Surrogate-model predictions for real and hypothetical materials (not first-principles results)

ML-r2SCAN+rVV10 shifted to the HSE06 gap predicts that GaNa2GeBr6 (#146) has a long-wavelength refractive-index anisotropy of 0.0152. ML-r2SCAN shifted to the HSE06 gap predicts that Cs4Np3Pa3Ga6O33 (P-1) has a long-wavelength refractive-index anisotropy of 0.073. ML-r2SCAN+U shifted to the HSE06 gap gives TcCrCl6 (#12) a long-wavelength refractive-index anisotropy of 0.231. ML-r2SCAN shifted to the HSE06 gap + spin-orbit coupling gives ScBi2O4I (#123) a long-wavelength refractive-index anisotropy of 0.121. ML-r2SCAN+rVV10 shifted to the HSE06 gap predicts that potassium metathiosilicate (K2SiS3) (#4) has a long-wavelength refractive-index anisotropy of 0.076. ML-r2SCAN+rVV10 shifted to the HSE06 gap predicts that C4H6N2O4S (#2) has a long-wavelength refractive-index anisotropy of 0.28. ML-r2SCAN shifted to the HSE06 gap predicts that GaMgON (#29) has a long-wavelength refractive-index anisotropy of 0.044. ML-r2SCAN+rVV10 shifted to the HSE06 gap gives C6H8KBr5O2 (#15) a long-wavelength refractive-index anisotropy of 0.115. ML-r2SCAN shifted to the HSE06 gap + spin-orbit coupling predicts that Sm3ScSb2O11 (P-3) has a long-wavelength refractive-index anisotropy of 0.028. ML-r2SCAN shifted to the HSE06 gap + spin-orbit coupling gives PdCeBa2O6 (#14) a long-wavelength refractive-index anisotropy of 0.0152. ML-r2SCAN+rVV10 shifted to the HSE06 gap predicts that K3Au3Nb2S8 (C2/c) has a long-wavelength refractive-index anisotropy of 0.145. ML-r2SCAN shifted to the HSE06 gap predicts that MgMnBaN2 (#12) has a long-wavelength refractive-index anisotropy of 0.38. ML-r2SCAN+U shifted to the HSE06 gap gives Mo3O5 (#147) a long-wavelength refractive-index anisotropy of 0.131. ML-r2SCAN shifted to the HSE06 gap + spin-orbit coupling predicts that BiPO4 (P3121) has a long-wavelength refractive-index anisotropy of 0.039. ML-r2SCAN+rVV10 shifted to the HSE06 gap gives NH4I (P4/nmm) a long-wavelength refractive-index anisotropy of 0.0184. ML-r2SCAN+rVV10 shifted to the HSE06 gap gives rubidium nickel tribromide (RbNiBr3) (#11) a long-wavelength refractive-index anisotropy of 0.047.